Surrogate-model predictions

C15 YRh₂(100)/hexagonal GaN(11-20) interface / surrogate r²SCAN+rVV10 (remark: this method failed a lab check: work of separation) / work of separation 2.5 J/m²
Pm-3m YPd3(110) on C2/m MnPS3(001) / surrogate r²SCAN+rVV10 (remark: this method failed a lab check: work of separation) / work of separation 1.3 J/m²
Pmn21 Ag3PS4(100) on P-1 HfZrO4(101) [baddeleyite (-101)] / surrogate r²SCAN+rVV10 / work of separation 0.8 J/m²
Co(0001) deposited on W₂C(111) / surrogate r²SCAN+rVV10 (remark: this method has passed no lab check, and failed one on pairs that react) / work of separation 3.9 J/m²
rutile CoF₂(100)/cubic GaP(110) interface / surrogate r²SCAN+rVV10 / work of separation 0.7 J/m²
Fm-3m Rh(110) on I41/amd YSi2(101) / surrogate r²SCAN+rVV10 / work of separation 5.4 J/m²
cubic ScSe(100)/C15 YNi₂(100) interface / surrogate r²SCAN+rVV10 / work of separation 1.9 J/m²
tetragonal Ni₃P(110)/bcc V(111) interface / surrogate r²SCAN+rVV10 / work of separation 4.4 J/m²
Li(110) deposited on LiYF₄(112) / surrogate r²SCAN+rVV10 (remark: this method failed a lab check: a work of adhesion's change between two substrates) / work of separation 0.8 J/m²
Ir(001) on Nb2C(01−12) (anti-CdI2 structure) / surrogate r²SCAN+rVV10 (remark: this method has passed no lab check, and failed one on pairs that react) / work of separation 5 J/m²
Pm-3m CsHgF3(100) on F-43m GaN(111)A / surrogate r²SCAN+rVV10 / work of separation 2.3 J/m²
cubic Ca(100)/β-Mo₂N(001) interface / surrogate r²SCAN+rVV10 / work of separation 1.9 J/m²